Machine-learning estimates, not calculations

Calculations on orthorhombic Pd₇Se₄(010) on hexagonal Dy(101̄0) with ML-estimated r²SCAN+rVV10 yield an ideal work of separation of 3.81 J/m2. Calculations on tetragonal CuAu(101) on cubic BaSnO₃(100) with ML-estimated r²SCAN+rVV10 (remark: this method failed a lab check: work of separation) yield an ideal work of separation of 1.47 J/m2. Calculations on cubic Mo₃Ge(110) on cubic Nb₃Al₂C(100) with ML-estimated r²SCAN+rVV10 yield an ideal work of separation of 4.91 J/m2. With ML-estimated r²SCAN+rVV10, we obtain for cubic NbN(100) on rhombohedral Sb₂Te₂Se(0001) (remark: this method failed a lab check: work of separation) an ideal work of separation of 0.73 J/m2. Calculations on cubic K₂Te(110) on cubic CoCr₂O₄(110) with ML-estimated r²SCAN+rVV10 yield an ideal work of separation of 1.11 J/m2. With ML-estimated r²SCAN+rVV10, we obtain for cubic Cu₃NbSe₄(110) on tetragonal CoF₂(100) an ideal work of separation of 0.59 J/m2. With ML-estimated r²SCAN+rVV10, we obtain for tetragonal Si₃Ge(110) [diamond structure (100)] on orthorhombic Bi₂SiO₅(100) an ideal work of separation of 3.42 J/m2. Calculations on hexagonal YB₂(101̄1) on tetragonal CaMoO₄(001) with ML-estimated r²SCAN+rVV10 (remark: this method failed a lab check: work of separation) yield an ideal work of separation of 1.41 J/m2.